{"formula": "CrPt6Zn", "sg": "P3m1", "case": "(11-20) surface", "xc": "an ML model of the study of adsorption in HSE06+D4 (starting from r²SCAN+rVV10's structures)", "E_ads(H) from HSE06+D4 [eV]": -0.80}